Rough figures, taken from calculations and perturbed at random

{"formula": "2H-WSe₂", "case": "nitrogen incorporated on the selenium sublattice next to niobium incorporated on the tungsten sublattice", "xc": "approximate HSE06 hybrid DFT", "pairing energy for N_Se¹⁻ + Nb_W¹⁻ ⇌ (N_Se–Nb_W)²⁻ (isolated defects minus complex) [eV]": -0.84}
{"formula": "monoclinic Ga₂O₃", "case": "carbon incorporated on the oxygen sublattice next to germanium incorporated on the gallium sublattice", "xc": "approximate HSE06 hybrid DFT", "pairing energy for C_O²⁻ + Ge_Ga¹⁺ ⇌ (C_O–Ge_Ga)¹⁻ (isolated defects minus complex) [eV]": 1.94}
{"formula": "HfZrO₄", "sg": "Pc, monoclinic", "case": "lanthanum incorporated on the zirconium sublattice next to silicon incorporated on the hafnium sublattice, ordered alloy", "xc": "approximate HSE06 hybrid DFT", "remark": "the host may rearrange around La_Zr–Si_Hf(+2); the host may rearrange around La_Zr(+1)", "pairing energy for La_Zr¹⁺ + Si_Hf¹⁺ ⇌ (La_Zr–Si_Hf)²⁺ (isolated defects minus complex) [eV]": 1.2}
{"formula": "4H-SiC", "sg": "P63mc", "case": "O on C's site next to P on C's site", "xc": "approximate HSE06 hybrid DFT", "pairing energy for O_C⁰ + P_C¹⁺ ⇌ (O_C–P_C)¹⁺ (isolated defects minus complex) [eV]": 1.01}